Estimated by a model fitted to DFT

| formula | symmetry | system | functional | remark | result |
|---|---|---|---|---|---|
| wurtzite AlN | P63mc, No. 186 | Mg–La defect pair (Mg_Al–La_Al) | ML-predicted DFT-HSE06 | - | E_bind for (La_Al-Mg_Al)⁰ formed from La_Al⁰ + Mg_Al⁰ (positive means attraction) 0.54 eV |
| diamond-cubic Si | - | Cr hopping between interstitial positions, charge state +3 | ML-predicted DFT-r2SCAN | - | migration barrier 1.27 eV |
| monoclinic ZrO2 | P21/c | Ba on Zr's site next to Zn on Zr's site | ML-estimated DFT-HSE06 | shallow levels aren't counted | (0/-2) CTL above the VBM 1.23 eV |
| 4H-SiC | P63mc, No. 186 | Cr–Al defect pair (Cr_Si–Al_Si) | ML-predicted DFT-HSE06 | shallow levels aren't counted | (+1/0) CTL above the VBM 0.29 eV |